Estimated by a model fitted to DFT

{"formula": "HfO2", "sg": "Pca21", "case": "complex of the W_Hf substitutional defect and one La atom in place of a host Hf atom at nearest-neighbour separation", "xc": "ML-HSE06", "binding energy (positive if they attract) (La_Hf(0) + W_Hf(+2) → La_Hf–W_Hf(+2)) [eV]": 0.31}
{"formula": "diamond cubic Si", "case": "Ag_Si-Hf_Si pair", "xc": "ML-predicted HSE06", "complex binding energy for total charge +1 [eV]": 0.74}
{"formula": "α-Al2O3", "case": "single O vacancy immediately neighbouring a single Al interstitial", "xc": "estimated HSE06", "binding energy (attraction positive) for v_O(0) + Al_i(-1) → v_O–Al_i(-1) [eV]": 4.12}
{"formula": "α-quartz SiO2", "sg": "P3221", "case": "F substituting for O immediately neighbouring Cd substituting for Si", "xc": "ML-HSE06", "charge-conserving binding energy for Cd_Si(-2) + F_O(+1) → Cd_Si–F_O(-1) [eV]": 4.02}
{"formula": "wurtzite ZnO", "case": "Li_i-Li_i complex", "xc": "estimated HSE06", "binding energy (positive if they attract) (Li_i(+1) + Li_i(+1) → Li_i–Li_i(+2)) [eV]": -0.32}
{"formula": "wurtzite AlN", "case": "B_Al-Na_Al complex", "xc": "estimated HSE06", "defect-pair binding energy for B_Al(0) + Na_Al(-2) → B_Al–Na_Al(-2) [eV]": 0.38}
{"formula": "bulk 2H-MoS2", "case": "1NN complex of Ti substituting for Mo with interstitial Mo", "xc": "ML-HSE06", "charge-neutral pair binding energy [eV]": 3.59}
{"formula": "cubic Y2O3", "sg": "Ia-3", "case": "Zn_Y-H_i pair", "xc": "ML-predicted HSE06", "binding energy for E_F pinned at the conduction band's bottom [eV]": -0.67}
{"formula": "zinc-blende CdTe", "case": "Cu-on-Cd substitution directly beside one F atom in an interstitial position", "xc": "ML-predicted HSE06", "complex binding energy, Cu_Cd(0) + F_i(+1) → Cu_Cd–F_i(+1) [eV]": 0.19}
{"formula": "4H-SiC", "case": "complex of substitutional Ga on the Si site and one W atom in place of a host C atom at nearest-neighbour separation", "xc": "ML-HSE06", "binding energy (positive if they attract) (Ga_Si(-1) + W_C(+1) → Ga_Si–W_C(0)) [eV]": 1.03}
{"formula": "wurtzite GaN", "case": "Mn on Ga's site next to Si on N's site", "xc": "estimated HSE06", "binding energy (positive if they attract) (Mn_Ga(+2) + Si_N(+2) → Mn_Ga–Si_N(+4)) [eV]": 1.49}
{"formula": "zinc-blende GaAs", "case": "nearest-neighbor pair of titanium in place of one gallium atom and boron substituting for gallium", "xc": "ML-predicted HSE06", "neutral complex dissociation energy [eV]": 0.04}